Estimates, from a fitted model

Each compound, then its ML-estimated static dielectric constant
Al3Yb5O12 = 13
GaSr3B3O9 = 9
CuSm2S4 = 17
TaYSe4 (No. 15) = 21
Ba4MnRe2O12 = 23
Si0.1P0.9 = 11
GaK4F7 = 6.3
Sr5Ta2.81Nb1.19S15 (No. 164) = 38
NbPS5 (P21/c) = 7.6
Co2Ta2O7 = 20
AgGe4N3 (No. 46) = 14
Pt3ZrBaO9 = 12
Ti3Mg10H4O18 = 14
SnZn2Nd4Se2S8 = 16
ZnCa2O2Cl2 = 11
Bi8Ag9O19 = 18